Task: estimate the ML-DFT-HSE06 result for orthorhombic lithium nickel vanadate in Imma.
Answer: estimated band gap 3.62 eV

Q: What does ML-DFT-HSE06 give for tetragonal PtCu2Ni in I-4m2?
A: The estimated band gap is 0.00 eV.

Task: estimate the ML-DFT-HSE06 result for monoclinic CdSrFr4Po4 in Pc.
Answer: estimated band gap 1.67 eV

Q: What does ML-DFT-HSE06 give for monoclinic scandium carbodiimide in Pm?
A: The estimated band gap is 3.50 eV.

Task: estimate the ML-DFT-HSE06 result for monoclinic RaNi3P4O14 in P2_1/c.
Answer: estimated band gap 5.51 eV

Q: What does ML-DFT-HSE06 give for rhombohedral Ni2K3O6 in R-3c?
A: The estimated band gap is 2.01 eV.

Task: estimate the ML-DFT-HSE06 result for monoclinic Al3N4 in P2_1/c.
Answer: estimated band gap 2.53 eV

Q: What does ML-HSE06+D3 give for AlHBr2 in P63/mmc?
A: The estimated band gap is 4.83 eV.

Task: estimate the ML-DFT-HSE06 result for In15RhP64 in C2.
Answer: estimated band gap 0.72 eV

Q: What does ML-DD-r2SCANH with spin-orbit coupling give for monoclinic Ta3Sb2AsO15 in C2/c?
A: The estimated band gap is 5.08 eV.

Task: estimate the ML model of an optimally tuned hybrid with spin-orbit coupling result for CaIn2SnN4 in Pmn21.
Answer: estimated band gap 1.66 eV

Q: What does ML-DFT-HSE06 give for orthorhombic GaBiO3 in Pcca?
A: The estimated band gap is 3.03 eV.

Q: What does ML-DFT-HSE06 give for triclinic Al5ZnTiAs7 in P-1?
A: The estimated band gap is 1.31 eV.

Q: What does ML-DFT-HSE06 give for monoclinic CuTeCl5 in C2?
A: The estimated band gap is 2.10 eV.

Q: What does ML-DFT-HSE06 give for BaAl2Ge2O8 in P-4?
A: The estimated band gap is 5.97 eV.

Q: What does ML-DFT-HSE06 give for triclinic C16H14Cl2Mo2N6O5 in P-1?
A: The estimated band gap is 3.06 eV.

Task: estimate the ML-DD-r2SCANH with spin-orbit coupling result for rhombohedral BiTlF6 in R-3.
Answer: estimated band gap 5.38 eV

Task: estimate the ML-DFT-HSE06 result for monoclinic Ti30H25C4Br4N11 in P2_1/c.
Answer: estimated band gap 0.00 eV

Task: estimate the ML-DFT-HSE06 result for tetragonal RuSbO4 in I4_1md.
Answer: estimated band gap 1.13 eV

Task: estimate the ML-DFT-HSE06 result for tetragonal Hf2KN3 in I4/mmm.
Answer: estimated band gap 2.52 eV

Q: What does ML-DFT-HSE06 give for monoclinic RbS3 in C2?
A: The estimated band gap is 2.40 eV.

Task: estimate the ML-DFT-HSE06 result for monoclinic TaPaBaO6 in Pm.
Answer: estimated band gap 4.77 eV

Task: estimate the ML-DFT-HSE06 result for monoclinic UBa2Rb3S6 in C2/m.
Answer: estimated band gap 2.81 eV

Q: What does ML-DFT-HSE06 give for cubic Ga8GeAs6Te in F-43m?
A: The estimated band gap is 0.91 eV.